# Neural-network predictions (not simulated directly)

With ML-RPBE, we obtain for the (010) face of F5InNi (C2/c, #15) an adsorption energy of OH calculated with the RPBE functional of 1.28 eV.
With ML-RPBE, we obtain for the (102) surface of CaLa2Cu3 (P4/mmm) a H adsorption energy (RPBE) of -0.55 eV.
Calculations on the (0001) face of Se4V3 (R-3, #148) with ML-RPBE yield an adsorption energy of CO calculated with the RPBE functional of -1.16 eV.
With an ML model of the study of adsorption in HSE06+D4 (starting from r2SCAN's structures), we obtain for the (115) face of Fe22IrMo2Y7Zn4 (P4mm, #99) a CO adsorption energy (HSE06+D4) of -2.67 eV.
Calculations on the (01-12) face of BeP4Sr2Zn3 (P-3m1, #164) with an ML model of the study of adsorption in HSE06 (starting from r2SCAN's structures) yield an adsorption energy E_ads of OH calculated with the HSE06 hybrid functional of -0.32 eV.
With ML-RPBE, we obtain for the (100) surface of YCoAl3 (Pnma) a N adsorption energy (RPBE) of -1.47 eV.
Calculations on the (001) face of BNb5Zn2 (I4/mcm, #140) with ML-RPBE yield a N adsorption energy (RPBE) of -2.82 eV.
With ML-RPBE, we obtain for the (10-12) surface of MnNiAu (P63/mmc) a H adsorption energy (RPBE) of -0.31 eV.
With an ML model of the study of adsorption in HSE06+D4 (starting from r2SCAN's structures), we obtain for the (0001) face of Mn2Ni9Zr (R-3m, #166) a HSE06+D4 adsorption energy of fluorine of -1.20 eV.
Calculations on the (110) face of Ge2Ni8Tm (C2/m, #12) with an ML model of the study of adsorption in HSE06+D4 (starting from r2SCAN's structures) yield a HSE06+D4 adsorption energy of hydrogen of -1.04 eV.
With ML-RPBE, we obtain for the (10-12) face of CeN2Ra (P63/mmc, #194) an O adsorption energy (RPBE) of -0.25 eV.
Calculations on the (131) face of N6TaTi5 (C2/m, #12) with ML-BEEF-vdW, on RPBE's structures yield an energy of adsorption Ead of oxygen at the BEEF-vdW level of -1.16 eV.
With ML-RPBE, we obtain for the (0001) face of AsC3Sb5 (P-3, #147) a N adsorption energy (RPBE) of 1.94 eV.
Calculations on the (100) face of Al2As4BeGe (I-4, #82) with ML-BEEF-vdW, on RPBE's structures yield an E_ads of CO (BEEF-vdW) of -0.74 eV.
With an ML model of the study of adsorption in HSE06 (starting from r2SCAN's structures), we obtain for the (001) face of O4ReW (P21212, #18) a S adsorption energy (HSE06) of -1.11 eV.
Calculations on the (110) surface of Nb5O4 (I4/m) with an ML model of the study of adsorption in HSE06+D4 (starting from r2SCAN's structures) yield a CO adsorption energy (HSE06+D4) of -2.10 eV.
Calculations on the (10-10) face of Hf5N6Zr (P3m1, #156) with an ML model of the study of adsorption in HSE06 (starting from r2SCAN's structures) yield an adsorption energy E_ads of CO calculated with the HSE06 hybrid functional of -1.56 eV.
Calculations on the (211) face of CdRuSb (F-43m, #216) with ML-RPBE yield an adsorption energy of CH3 calculated with the RPBE functional of 0.90 eV.
With ML-RPBE, we obtain for the (11-1) face of LaO5SiY (C2, #5) a C adsorption energy (RPBE) of 4.62 eV.
Calculations on the (110) face of Co2GaZn (Fm-3m, #225) with ML-BEEF-vdW, on RPBE's structures yield an energy of adsorption Ead of hydrogen at the BEEF-vdW level of -0.60 eV.
With an ML model of the study of adsorption in HSE06 (starting from r2SCAN's structures), we obtain for the (102) face of GaLiMg2S4 (I-42m, #121) an adsorption energy E_ads of CO calculated with the HSE06 hybrid functional of -0.44 eV.
With an ML model of the study of adsorption in HSE06+D4 (starting from r2SCAN's structures), we obtain for the (20-1) face of AgBa3Sn3 (C2/m, #12) an OH adsorption energy (HSE06+D4) of -1.34 eV.
With an ML model of the study of adsorption in HSE06+D4 (starting from r2SCAN's structures), we obtain for the (001) face of Nd6Rh8Si4Ta3Y3 (C2/c, #15) a HSE06+D4 adsorption energy of hydrogen of -0.95 eV.
Calculations on the (001) surface of V2P (C2/m) with ML-RPBE yield an adsorption energy of CH3 calculated with the RPBE functional of 0.08 eV.